Surrogate-model predictions

crystal  symmetry  system  theory  remark  result
4H-SiC  -  K on Si's site next to Ti on Si's site  ML-estimated HSE06  shallow levels aren't counted  transition level above valence band (+1/0) 0.74 eV
wurtzite AlN  -  vacant Al site next to interstitial Mn  ML-HSE06  shallow levels aren't counted  (+3/+2) level measured from the valence band maximum 0.31 eV
bixbyite Y2O3  -  P replacing an O atom beside Na replacing an Y atom  estimated HSE06  shallow levels aren't counted  energy of the -2/-3 transition above the valence band top 3.65 eV
Hf0.5Zr0.5O2 in hafnia's polar orthorhombic form, with Hf and Zr in alternate (001) planes  -  nearest-neighbor pair of a vacant Zr site and substitutional P on the Zr sublattice  ML-estimated HSE06  shallow levels aren't counted  0/-1 thermodynamic level (from VBM) 1.65 eV
β-Ga2O3  -  C_O-N_i complex  ML-estimated HSE06  shallow levels aren't counted  +1/0 level relative to the VBM 3 eV
wurtzite GaN  P63mc  As on N's site next to F on N's site  ML-predicted HSE06  shallow levels aren't counted  ε(+2/0) − E_V 2.37 eV
Si-I  -  F_i-Si_i complex  estimated HSE06  shallow levels aren't counted  transition level above valence band (+1/-1) 0.96 eV
cubic diamond (C)  -  complex of substitutional As on the C sublattice and Ti on the C site  ML-HSE06  shallow levels aren't counted  transition level above valence band (+1/0) 2.77 eV
monoclinic HfO2  -  C on Hf's site next to Sn on Hf's site  surrogate HSE06  shallow levels aren't counted  0/-2 thermodynamic level (from VBM) 4.05 eV
zinc-blende GaSb  -  Cu substituting for Ga in the first coordination shell of a vacancy left by a missing Ga atom  ML-estimated HSE06  shallow levels aren't counted  transition level above valence band (-1/-2) 0.35 eV
α-quartz SiO2  -  nearest-neighbour configuration of an interstitial Cr atom and S occupying one O site  ML-HSE06  shallow levels aren't counted  energy of the +1/0 transition above the valence band top 4.66 eV
rutile GeO2  P42/mnm  one F atom in place of a host O atom immediately neighbouring the C-on-O substitution  ML-estimated HSE06  shallow levels aren't counted  ε(0/-1) − E_V 2.57 eV
anatase TiO2  -  complex of F at an O site and substitutional Te on the O sublattice  ML-HSE06  shallow levels aren't counted  +3/+1 level, VBM-referenced 1.93 eV
α-Al2O3  -  substitutional Ga on the Al sublattice next to Nb on the Al site  ML-predicted HSE06  shallow levels aren't counted  transition level above valence band (-1/-2) 7.33 eV
cubic BN  -  interstitial Cr atom directly beside a single Na interstitial  ML-HSE06  shallow levels aren't counted  thermodynamic 0/-1 level above the valence band 5.77 eV
baddeleyite (ZrO2)  -  Cu interstitial beside C on the O site  surrogate HSE06  shallow levels aren't counted  ε(0/-1) above the valence band maximum 2.78 eV